Estimated by a model fitted to DFT

[surrogate HSE06] Hf0.5Zr0.5O2 in hafnia's polar orthorhombic form, with Hf and Zr in alternate (001) planes, Sc_Hf substitutional defect with the Cd_Hf substitutional defect as its nearest neighbour: charge-conserving binding energy for Cd_Hf(+1) + Sc_Hf(0) → Cd_Hf–Sc_Hf(+1) = 0.75 eV
[ML-HSE06] zinc-blende GaSb (F-43m), La_Ga-N_Sb complex: binding energy evaluated at the valence band's top = 0.81 eV
[ML-estimated HSE06] wurtzite GaN, As_N substitutional defect paired with the Na_i defect at nearest-neighbour distance: binding energy for all-neutral constituents = 0.26 eV
[surrogate HSE06] theta-Al2O3 (C2/m), Mg_Al-Zr_Al complex: complex binding energy with E_F at the valence band's top = 0.06 eV
[ML-estimated HSE06] 2H-WSe2, In on W's site next to Nb on W's site: pair binding energy (In_W(-2) + Nb_W(-1) → In_W–Nb_W(-3)) = -0.93 eV
[estimated HSE06] 3C-SiC (F-43m), nearest-neighbor pair of Ge replacing a Si atom and Ga at a Si site: binding energy at E_F = the valence band's top = -0.06 eV
[surrogate HSE06] diamond-cubic Ge, nearest-neighbor pair of a Na_i interstitial and bismuth substituting for germanium: neutral binding energy = 0.08 eV
[surrogate HSE06] B3 AlAs, F_As-H_i pair: binding energy of the complex formed via F_As(+2) + H_i(+1) → F_As–H_i(+3) = 0.18 eV
[ML-HSE06] zinc-blende ZnS (F-43m), C_i-Co_i pair: neutral binding energy = 2.1 eV
[ML-estimated HSE06] InGaZnO4 (P2/m), complex of Ca replacing a Ga atom and a Ge atom occupying a Zn site, an ordered alloy: binding energy when E_F lies at the conduction band's bottom = 0.78 eV
[surrogate HSE06] α-quartz SiO2 (P3221), nearest-neighbour pair of one Li atom in place of a host Si atom and K at an interstitial site: pair binding energy for a Fermi level at the valence band's top = 0.22 eV
[ML-estimated HSE06] diamond cubic Si (Fd-3m), extra, interstitial Li atom beside a F interstitial: binding energy associated with F_i(+1) + Li_i(+1) → F_i–Li_i(+2) = -0.14 eV
[surrogate HSE06] beta-Si3N4 (P63/m), Mg on Si's site next to Sn on Si's site: binding energy (positive if they attract) (Mg_Si(-1) + Sn_Si(0) → Mg_Si–Sn_Si(-1)) = 0.04 eV
[estimated HSE06] β-Ga2O3, Ge_Ga-K_Ga complex: fixed-charge binding energy for Ge_Ga(+1) + K_Ga(0) → Ge_Ga–K_Ga(+1) = 0.37 eV
[surrogate HSE06] rutile GeO2 (P42/mnm), Cd on the Ge site paired with interstitial Mn: defect-pair binding energy for Cd_Ge(-1) + Mn_i(+3) → Cd_Ge–Mn_i(+2) = 3.01 eV
[ML-estimated HSE06] HfO2 (Pca21), first-neighbour pair formed by a single Sn atom replacing Hf and the Sc_Hf substitutional defect: binding energy (positive if they attract) (Fermi level at mid-gap) = 0.05 eV